According to ML-DFT-r2SCAN, LaY3O6 (P-1) has a high-frequency dielectric constant of 3.8. At the ML-DFT-HSE06 level, SrCd7O8 (Cm, #8) shows a predicted band gap of 1.4 eV. At the ML-DFT-r2SCAN level, a (001) slab of Mg4SnN4 (P21/c, #14) shows an ionization potential (IP) of 4.2 eV. According to ML-RPBE, the (112) surface of Y2C3Sb (Cm) has a ΔE_H (RPBE) of -0.4 eV. At the ML-DFT-r2SCAN level, BaRh6BIn3 (P-6m2) shows a plasma energy of 3.3 eV. According to ML-r²SCAN+rVV10 with HSE06 band edges, the BaNb7O9(001) (P4/mmm)/PbSe(100) (Fm-3m) contact (remark: this method failed a lab check) has an electron injection barrier of -0.7 eV. At the ML-r²SCAN+rVV10 level, (Y2O3)0.89(B2O3)0.11 glass (remark: a learned potential made the glass) shows a formation energy E_f of -3.7 eV atom⁻¹. At the ML-DFT-r2SCAN level, a (111) slab of BeRh2S4 (Fd-3m, #227) shows an E_surf of 1.1 J m⁻².